Surrogate-model predictions

Compound	Theory	Remark	Work of separation [J/m^2]
I4/mcm Co2B(101) on Fm-3m TiN(100)	estimated r2SCAN+rVV10	-	2.36
Ta(110) on TiSi-ended Ti5Si3(0001) (Mn5Si3 structure)	estimated r2SCAN+rVV10	this method has passed no lab check, and failed one on pairs that react	4.24